# Estimates from a network trained on simulations for possibly hypothetical materials

## intermetallic Y<sub>2</sub>AgSn (No. 11)
ML-r2SCAN results
electron-phonon resistivity at 300 K: 75 μΩ cm

## hafnium titanium vanadium nitride Hf<sub>2</sub>Ti<sub>4</sub>VN<sub>6</sub> (No. 25)
ML-r2SCAN results
electron-phonon resistivity at 300 K: 51 μΩ cm

## intermetallic YbCu<sub>4</sub>Al<sub>8</sub> (No. 139)
ML-PBEsol + SOC results
electron-phonon resistivity at 300 K: 12.9 μΩ cm

## intermetallic Mn<sub>2</sub>CrGa (No. 160)
ML-r2SCAN results
electron-phonon resistivity at 300 K: 46.3 μΩ cm

## scandium tungsten aluminum boride ScW<sub>2</sub>AlB<sub>4</sub> (No. 194)
ML-PBEsol + SOC results
electron-phonon resistivity at 300 K: 24.4 μΩ cm

## Hf6InSn (P4/mmm)
ML-r2SCAN results
electron-phonon resistivity at 300 K: 49 μΩ cm

## Zr<sub>4</sub>BN<sub>3</sub> (No. 139)
ML-PBEsol results
electron-phonon resistivity at 300 K: 17.5 μΩ cm

## Sc4CBiSb (Cmcm)
ML-r2SCAN results
electron-phonon resistivity at 300 K: 71 μΩ cm

## copper bismuth sulfide Cu<sub>3</sub>BiS<sub>4</sub> (No. 121)
ML-r2SCAN results
electron-phonon resistivity at 300 K: 73 μΩ cm

## intermetallic Ti<sub>4</sub>AgZn (No. 123)
ML-r2SCAN results
electron-phonon resistivity at 300 K: 37.5 μΩ cm

## W<sub>5</sub>Fe<sub>8</sub>Ti<sub>9</sub>C<sub>6</sub>N<sub>12</sub> (No. 119)
ML-PBEsol results
electron-phonon resistivity at 300 K: 54 μΩ cm

## intermetallic LaTa<sub>2</sub>Al<sub>2</sub> (No. 139)
ML-PBEsol results
electron-phonon resistivity at 300 K: 38.9 μΩ cm

## Mn<sub>3</sub>Eu<sub>2</sub>Ge<sub>4</sub>B (No. 141)
ML-r2SCAN results
electron-phonon resistivity at 300 K: 88 μΩ cm

## ErHo<sub>3</sub>Te<sub>2</sub>C<sub>2</sub> (No. 194)
ML-PBEsol + SOC results
electron-phonon resistivity at 300 K: 65 μΩ cm

## BaSr2Ca4Mg8Cu27 (P1)
ML-r2SCAN results
electron-phonon resistivity at 300 K: 18.3 μΩ cm

## AuIn5Se8 (F-43m)
ML-r2SCAN results
electron-phonon resistivity at 300 K: 113 μΩ cm

## intermetallic La<sub>6</sub>Zn<sub>19</sub>Ru (No. 65)
ML-r2SCAN results
electron-phonon resistivity at 300 K: 113 μΩ cm

## titanium technetium nitride TiTcN (No. 129)
ML-r2SCAN results
electron-phonon resistivity at 300 K: 16.0 μΩ cm

## intermetallic Al<sub>2</sub>In (No. 62)
ML-r2SCAN results
electron-phonon resistivity at 300 K: 6.9 μΩ cm

## TaFe2TeSe (Pnma)
ML-r2SCAN results
electron-phonon resistivity at 300 K: 113 μΩ cm

## intermetallic CaFe<sub>3</sub> (No. 62)
ML-r2SCAN results
electron-phonon resistivity at 300 K: 52 μΩ cm

## MoCr2Pd9 (P4/mmm)
ML-PBEsol results
electron-phonon resistivity at 300 K: 44.9 μΩ cm

## intermetallic NbPd<sub>3</sub> (No. 194)
ML-r2SCAN results
electron-phonon resistivity at 300 K: 26.3 μΩ cm

## intermetallic Pt<sub>4</sub>InSn (No. 26)
ML-PBEsol results
electron-phonon resistivity at 300 K: 33.4 μΩ cm

## CdIn2Sn (P4/mmm)
ML-r2SCAN results
electron-phonon resistivity at 300 K: 12.9 μΩ cm

## titanium carbide TiC (No. 225)
ML-r2SCAN results
electron-phonon resistivity at 300 K: 12.1 μΩ cm

## niobium nitride NbN<sub>3</sub> (No. 123)
ML-r2SCAN results
electron-phonon resistivity at 300 K: 35.8 μΩ cm

## intermetallic Hf<sub>5</sub>Ru<sub>4</sub>Ir (No. 123)
ML-r2SCAN results
electron-phonon resistivity at 300 K: 9.4 μΩ cm

## intermetallic SrGaBi (No. 62)
ML-r2SCAN results
electron-phonon resistivity at 300 K: 88 μΩ cm

## PtO (Pm-3m)
ML-PBEsol + SOC results
electron-phonon resistivity at 300 K: 17.0 μΩ cm

## scandium tantalum carbide ScTa<sub>3</sub>C<sub>4</sub> (No. 221)
ML-r2SCAN results
electron-phonon resistivity at 300 K: 20.1 μΩ cm

## intermetallic Dy<sub>2</sub>Ni<sub>2</sub>Tl (No. 44)
ML-r2SCAN results
electron-phonon resistivity at 300 K: 30.8 μΩ cm